Estimates, from a fitted model

Columns: ML-estimated static dielectric constant; ML-estimated thermal conductivity [W/(m K)]; ML-estimated band gap [eV]
BaGe0.16Si1.84B2O8 = 6.9 3.4 6.8
CaCl3H15O9Os = 5.6 1.6 2.7
Ag2Sr0.05Pd0.95O2 = 22.2 1.9 0.32
Sn2.8Ti0.2Bi4O12 (I-43d) = 28.9 1.9 3.5
Ba2MgSn2O7 = 14.3 2.7 3.8
EuLiO2 = 15.2 4.8 3.5
KO8P2Ta (C2/m) = 11.3 3.2 4.7
Gd2MnO6Ti = 29.1 2.2 2.1
Cu3O28Sr6V6Zr2 = 13.5 1.7 2.1
AsFeH4N6O21 = 5.2 2.0 3.3
Zn1.96Hg0.04PN3 = 10.6 8 3.6
Sr2Fe0.86Mo1.14O6 (I4/mcm) = 27.1 2.5 0.56
Lu6O12Te (R-3) = 14.2 3.2 4.4
Ti0.25Zr0.0625Hf0.1875Pt0.25Sn0.25O2 = 22.8 3.8 2.4
HoMn2O5 = 18.5 2.3 1.4
La0.2Ca0.8MnO3 = 30.0 3.1 1.5
Co0.3F3Fe0.7 = 7.6 3.6 3.0
Ba3CaIrO6 = 14.9 1.8 0.9
AgSbWMoO8 = 23.6 1.1 2.8
GdO12SnTa3Ti = 57 1.5 3.3
Ba2GdTaO6 = 38.5 2.8 4.6
KMo2O8Pr = 10.8 2.5 3.8
NaO8Sb3 = 12.9 12 3.7
Ba2NbSe6Sm = 29.9 0.53 1.1